Predictions of a model fitted to DFT (not simulated directly):

ML-DFT-r2SCAN run on YScAl3B14 [Im-3m] finished: interband ε2 (3 eV) = 9.4